Surrogate-model predictions

According to ML-r2SCAN+rVV10, Fm-3m VH2(111) on P213 CoSi(111) has a work per unit area to separate the interface into two free surfaces of 3.37 J m-2.

According to ML-r2SCAN+rVV10, a NiSb(10-10)/ZrGe2(021) stack has a work per unit area to separate the interface into two free surfaces of 1.35 J m-2.